Machine-learning estimates, not calculations

ML-predicted HSE06 predicts that a complex of substitutional Pt on the Si site and the As-on-C substitution at nearest-neighbour separation in 4H-SiC has a charge-neutral pair binding energy of 2.75 eV.
surrogate HSE06 predicts that the nearest-neighbour configuration of the Lu-on-Hf substitution and Sc on the Hf sublattice in HfO2 (Pca21) has a complex binding energy for total charge -2 of -0.15 eV.
ML-HSE06 gives the Zr-on-Ga substitution as a nearest neighbour of Zr substituting for Ga in monoclinic Ga2O3 an energy gain upon Zr_Ga(+1) + Zr_Ga(+1) → Zr_Ga–Zr_Ga(+2) of -0.31 eV.